These calculated values have been blurred a little, so none is exact

anatase TiO2, Al on Ti's site next to F on O's site / approximate HSE06 / transition level below conduction band (+1/0) 2.6 eV
monoclinic HfO2, Lu on Hf's site next to Ta on Hf's site / approximate HSE06 / CBM-referenced depth of ε(-1/-2) 0.25 eV
zircon, ZrSiO4, single H interstitial and the Si monovacancy side by side / approximate HSE06 (remark: the host may rearrange around v_Si–H_i(0)) / ε(0/-3) measured down from the conduction band edge 3.96 eV
HfZrO4 [Pc], interstitial O, an ordered alloy / approximate HSE06 / 0/-2 level below the conduction band minimum 2.93 eV